Estimates for ideal, clean interfaces

## NbIr (101)/Ti5Si4 (001)
ML-estimated r²SCAN+rVV10 results
interfacial work of separation: 4.22 J/m²